# Output of a DFT surrogate

At the ML-DFT-r2SCAN level, largely disordered HfPt on amorphous Al2O3 (remark: a learned potential made the glass) shows a work of separation W$_{sep}$ without relaxation of 3.83 J m-2. According to ML-r2SCAN+rVV10 with HSE06 band edges, the Pb(111)/LaScO$_{3}$(001) interface has an n-type SBH of 2.47 eV. At the ML-r2SCAN+rVV10 with HSE06 band edges level, the Ni(111)/YTaO$_{4}$($\bar{1}$11) interface shows an n-type SBH of 1.94 eV. According to ML-DFT-r2SCAN, the (122) surface of Ag3PSe4 (Pmn21) has an E$_{surf}$ of 0.18 J m-2. At the ML-DFT-r2SCAN level, GaHf$_{8}$P$_{7}$Rh$_{8}$ (P$\bar{3}$1m) shows a ΔE$_{f}$ of -1.16 eV/atom. According to ML-r2SCAN+rVV10, amorphous Sr30Te42In17Se11 (remark: a learned potential made the glass) has an elastic modulus (E) of 30.1 GPa. According to ML-r2SCAN+rVV10, orthorhombic perovskite BaTiO$_{3}$(010) deposited on tetragonal BaTiO$_{3}$(210) (remark: this method failed a lab check) has a work of separation of 2.48 J m-2. At the ML-r2SCAN with HSE06 band edges level, the Ni$_{2}$Si/AlGaN$_{2}$(10$\bar{1}$0) contact (remark: this method failed a lab check) shows an n-type SBH of 1.79 eV. According to ML-DFT-r2SCAN, B$_{4}$MoNbRu (P$\bar{3}$m1) has a Drude plasma energy ħΩ_p of 4.80 eV. According to ML-r2SCAN+rVV10, cubic CdS(111)A deposited on cubic HfRu(110) (remark: this method failed a lab check) has a work of separation of 2.46 J m-2. At the ML-r2SCAN+rVV10 level, hexagonal Re(0001) deposited on trigonal La$_{2}$O$_{2}$S(0001), fit 2 (remark: this method failed a lab check) shows a work of separation of 1.45 J m-2. At the ML-r2SCAN+rVV10 with HSE06 band edges level, cubic TbHg(100)/cubic RbMnF$_{3}$(110) (remark: this method failed a lab check; 4f levels left out) shows an n-type SBH of 1.77 eV. At the ML-HSE06 + spin-orbit coupling level, AlAs0.4375P0.5625/In0.8125Al0.1875P on In0.81Al0.19As(001) (remark: this method failed a lab check) shows a conduction band lineup (In$_{0.8125}$Al$_{0.1875}$P measured from AlAs$_{0.4375}$P$_{0.5625}$) of 0.13 eV. At the ML-DFT-r2SCAN level, amorphous Si97Ta3 oxide (remark: a learned potential made the glass) shows an estimated band gap (tail states included) of 5.06 eV. At the ML-r2SCAN+rVV10 level, single-layer Bi$_{2}$Te$_{3}$ on a TiN(110) electrode shows an ideal work of separation (unrelaxed) of 1.44 J m-2. According to ML-DFT-r2SCAN, Cu$_{2}$Ga$_{2}$Te$_{4}$Zr (010) (C222) has a VBM depth below vacuum of 4.62 eV.